Estimates, from a fitted model

For each compound: ML-estimated elastic constant C33 [gigapascals]; ML-estimated elastic modulus [GPa]; ML-estimated atomic volume [Å³]; ML-estimated Debye temperature [K]; ML-estimated formation enthalpy per atom [eV/at.]
PrIrPb5: 110 55 26.9 141 -0.34
rhombohedral KCa3SbO6 [R-3c, #167]: 200 139 13.89 473 -2.7
RbGaBr4: 19 13.9 35.6 124 -1.5
Ba2O7: 110 49.7 15.51 255 -1.4
RbYF4: 90 58 16.74 306 -4.0
ScTiAl2: 160 162 17.66 536 -0.48
CsSmTe2: 50 40.3 40.1 160 -1.6
YbAsF4: 110 71 14.69 283 -3.1
Mg0.99Mn0.01O2H2: 49 88 8.19 576 -1.9
F: 11 8.9 15.15 157 -0.22
LaCoTe: 110 77 24.0 213 -0.9
MgGa8Sn3Se7: 80 62 24.2 240 -0.61
Sc0.6Al0.4N: 370 348 10.47 807 -1.9
Bi0.96Sb0.04: 41 36.7 34.7 122 0.00
MnH2: 160 112 7.64 528 -0.12
CuMoO2: 460 141 11.83 370 -1.4